Surrogate-model predictions

Formula, Symmetry, System, Method, "Pair binding energy ((Be_Hf–Ta_Hf)⁺² formed from Be_Hf⁺¹ + Ta_Hf⁺¹, energy cost of separating the pair) [eV]"
monoclinic hafnia, P2₁/c, Ta replacing Hf next to Be replacing Hf, estimated HSE06, 0.11